Surrogate-model predictions

Within ML-hybrid DFT (HSE06), N on O's site next to Zr on Al's site in theta-Al2O3 [C2/m] is found to have a binding energy Eb for N_O^1+ + Zr_Al^1+ -> (N_O-Zr_Al)^2+ (positive if bound) of -0.64 eV. The complex formed by a fluorine interstitial defect and a sulfur-on-oxygen substitution (F_i–S_O) in α-quartz SiO2 was studied in surrogate hybrid DFT (HSE06), where its binding energy Eb for S_O^0 + F_i^0 -> (S_O-F_i)^0 (positive if bound) equals 1.96 eV. B on C's site next to Cl on C's site in 3C-SiC [F-43m] was studied in surrogate hybrid DFT (HSE06), where its binding energy Eb for neutral pair from neutral constituents (positive if bound) equals 2.37 eV. Within estimated hybrid DFT (HSE06), the complex formed by a calcium-on-zirconium substitution and a boron-on-hafnium substitution (CaZr–BHf) in ordered Hf0.5Zr0.5O2 [Pc, #7] (an ordered alloy) is found to have a binding energy Eb for neutral pair from neutral constituents (positive if bound) of 1.48 eV.